Estimates only: a machine-learned model predicted what each named method would give, and no value below is a calculation or measurement. Some random noise has been added.

Estimated binding energy E_b for neutral pair from neutral constituents (isolated defects minus complex) for a defect pair of an interstitial Ag atom and a substitutional Zn dopant (Agᵢ–Zn_Ge) in Ge (ML-predicted HSE06 hybrid DFT): about 1.3 eV.
Based on ML-predicted HSE06 hybrid DFT, the binding energy of the added interstitial for a vacant site bordered by four In in substitutional positions in diamond cubic Si (Fd-3m) after capturing Fe at an interstitial site (remark: all defects neutral) is estimated at 1.86 eV.
Note on Zn at a site normally held by Ge at the Ge(001) face beneath a layer of TiAl₂ (remark: an idealized interface): segregation energy (energy change on moving the dopant from inside the semiconductor to its most stable interface site) with ML-predicted r2SCAN meta-GGA is -1.6 eV.
Using ML-predicted HSE06 hybrid DFT, we find that the binding energy (positive if they attract) (between neutral defects) for Cd on Si's site next to Mg on Si's site in diamond cubic Si (Fd-3m) is about 1.21 eV.
We consider the Cl-Zn pair (Cl_O–Zn_Si) in sinoite (disilicon dinitride oxide), for which the ML-predicted HSE06 hybrid DFT binding energy (positive if they attract) (between neutral defects) is 6.6 eV.
For the binding energy of the complex (positive if bound) for neutral defects of Sr on Al's site next to interstitial Cl in theta-Al2O3 (C2/m), ML-predicted HSE06 hybrid DFT yields about 2.4 eV.
Modelling a Sb-for-O substitution next to an Au-for-Ge substitution in rutile germanium dioxide with ML-predicted HSE06 hybrid DFT, one finds that the binding energy Eb (neutral defects, > 0 is attractive) is about 3.2 eV.
For the B-on-Si substitution at the interface between Ni and SiGe(110) (remark: an idealized interface), the segregation energy (final minus initial energy as the dopant leaves the semiconductor interior for the best interface site) at the ML-predicted r2SCAN meta-GGA level of theory is about -0.73 eV.
When the vacancy–aluminum complex (Va_Zn–Alᵢ) in cubic zinc(II) sulfide is treated with ML-predicted HSE06 hybrid DFT, the pairing energy (positive if bound) for neutral defects is about 7.65 eV.
System: Si_S–Se_S in zinc-blende ZnS; functional: ML-predicted HSE06 hybrid DFT; binding energy (neutral pair from neutral constituents, isolated defects minus complex): 0.1 eV.
ML-predicted HSE06 hybrid DFT predicts the binding energy (neutral pair from neutral constituents, isolated defects minus complex) for a complex of a Ru interstitial defect and a Co interstitial defect in zincblende SiGe (an ordered alloy) to be about 1.1 eV.
For a vacancy with two P on neighbouring lattice sites in diamond-cubic germanium with the W_i defect attached (remark: all defects neutral), the interstitial trapping energy at the ML-predicted HSE06 hybrid DFT level of theory is 3.4 eV.
The ML-predicted HSE06 hybrid DFT E_bind (neutral defects, positive if bound) for a nearest-neighbor Be_Ge–Cr_i pair in zinc-blende Si0.5Ge0.5 (an ordered alloy) is 1.83 eV.
The ML-predicted r2SCAN meta-GGA number for the separation energy per unit area (after relaxation, impurity kept on the side that minimizes the energy) of the Ni(001)/HfO₂(001) (baddeleyite type) stack with S at 5.7 atoms per nm² between the layers (remark: not checked against measurements) is 0.0 J/m^2.
This section concerns one Mo atom in an interstitial position attached to a dopant-vacancy complex of composition As3V in Si (elemental silicon), whose interstitial trapping energy (energy before capture minus energy after, neutral charge states throughout) in ML-predicted HSE06 hybrid DFT is 1.8 eV.
Applied to the O adatom and P substituting for Se in adjacent positions in the 1L-WSe₂ lattice, ML-predicted HSE06 hybrid DFT gives the defect binding energy (pair and separate parts all uncharged, positive means bound) as 2.2 eV.
